Estimated by a model fitted to DFT

According to surrogate HSE06, silicon substituting for oxygen paired with a V_O vacancy in m-HfO2 (remark: shallow levels aren't counted) has a location of ε(-1/-2) above the valence band edge of 4.94 eV. At the estimated HSE06 level, Ti on C's site next to Zn on Si's site in 4H-SiC (remark: shallow levels aren't counted) shows an energy of the +1/0 transition above the valence band top of 0.38 eV. At the surrogate HSE06 level, the P_N-Cu_i complex in wurtzite GaN (remark: shallow levels aren't counted) shows an energy of the +1/-1 transition above the valence band top of 3.06 eV. According to ML-HSE06, As replacing a Ti atom paired with a Fe atom occupying a Ti site in rutile TiO2 (remark: shallow levels aren't counted) has a E(+1/0) − E_VBM of 0.95 eV. According to ML-HSE06, the 1NN complex of As substituting for O with Al substituting for Mg in MgO [Fm-3m] (remark: shallow levels aren't counted) has a +1/0 charge-state transition energy above the VBM of 2.48 eV. At the surrogate HSE level, interstitial Be next to interstitial vanadium (V, which isn't a vacancy) in alpha-SnO [P4/nmm] (remark: shallow levels aren't counted) shows a transition level above valence band (+2/+1) of 0.48 eV. According to ML-predicted HSE06, an empty O lattice site as a nearest neighbour of Re substituting for Zr in monoclinic ZrO2 [P21/c] (remark: shallow levels aren't counted) has an energy of the -2/-3 transition above the valence band top of 4.91 eV. According to ML-predicted HSE06, As at an Y site paired with an extra, interstitial Cu atom in cubic Y2O3 [Ia-3] (remark: shallow levels aren't counted) has a transition level above valence band (-1/-3) of 4.92 eV. At the ML-HSE06 level, a complex of a Ti_Al substitution and a H atom at an interstitial site in wurtzite AlN [P63mc] (remark: shallow levels aren't counted) shows a -1/-2 level, VBM-referenced of 5.57 eV. According to ML-estimated HSE06, a complex of B on the Zr site and Si in place of one Hf atom in Hf0.5Zr0.5O2 in hafnia's polar orthorhombic form, with Hf and Zr in alternate (001) planes (remark: shallow levels aren't counted) has a transition level above valence band (+2/+1) of 0.77 eV. At the estimated HSE06 level, a single C atom replacing O paired with In substituting for Si at nearest-neighbour distance in zircon, ZrSiO4 (remark: shallow levels aren't counted) shows a thermodynamic -1/-2 level above the valence band of 4.21 eV. At the estimated HSE06 level, substitutional C on the O sublattice paired with Ca replacing a Si atom in low quartz (SiO2) (remark: shallow levels aren't counted) shows a location of ε(+1/0) above the valence band edge of 3.9 eV. According to estimated HSE06, the Ag_Zn-V_O complex in crystalline InGaZnO4, with Ga and Zn ordered in rows (remark: shallow levels aren't counted) has a position of the +2/+1 level above the VBM of 0.21 eV. According to ML-estimated HSE06, a single La atom replacing Si and substitutional C on the N site on neighbouring sites in orthorhombic Si2N2O (remark: shallow levels aren't counted) has a transition level above valence band (+1/0) of 1.11 eV. According to surrogate HSE06, a nearest-neighbor pair of silicon replacing an oxygen atom and indium on the beryllium site in wurtzite BeO [P63mc] (remark: shallow levels aren't counted) has a -1/-3 charge-state transition energy above the VBM of 8.56 eV. According to ML-estimated HSE06, a nearest-neighbor pair of a N atom occupying a B site and substitutional Cl on the N sublattice in h-BN [P63/mmc] (remark: shallow levels aren't counted) has a +2/+1 ionization level above the VBM of 1.52 eV. According to ML-HSE06, sulfur on the oxygen site next to an extra, interstitial chlorine atom in quartz-type GeO2 (remark: shallow levels aren't counted) has a transition level above valence band (+3/+1) of 0.82 eV. At the ML-predicted HSE06 level, the 1NN complex of substitutional C on the O site with one Se atom in place of a host O atom in rutile SnO2 [P42/mnm] (remark: shallow levels aren't counted) shows a transition level above valence band (+6/+4) of 1.19 eV. According to surrogate HSE06, a complex of a Cl interstitial and a K atom at an interstitial site in diamond (remark: shallow levels aren't counted) has a thermodynamic +2/+1 level above the valence band of 1.61 eV. At the ML-estimated HSE06 level, Te on the O sublattice immediately neighbouring a single Si atom replacing Hf in HfSiO4 [I41/amd] (remark: shallow levels aren't counted) shows a ε(-1/-2) above the valence band maximum of 5.51 eV. At the estimated HSE06 level, Fe occupying one La site directly beside Cu on the La sublattice in hexagonal La2O3 (remark: shallow levels aren't counted) shows a ε(-4/-5) above the valence band maximum of 4.92 eV. According to surrogate HSE06, the 1NN complex of the Zn monovacancy with the P_S substitutional defect in zinc-blende ZnS (remark: shallow levels aren't counted) has a transition level above valence band (-1/-2) of 1.83 eV. At the ML-predicted HSE06 level, a vacant Cd site directly beside one Cr atom in an interstitial position in zinc-blende CdTe (remark: shallow levels aren't counted) shows a +2/+1 charge-state transition energy above the VBM of 0.06 eV. According to ML-HSE06, the Ca_W-O_i pair in bulk 2H-WS2 (remark: shallow levels aren't counted) has a thermodynamic 0/-1 level above the valence band of 0.54 eV.